Machine-learning estimates, not calculations

tetragonal MoSi2(101)/monoclinic TiO(201) by ML-predicted r2SCAN+rVV10 -> work of separation 2.93 J/m²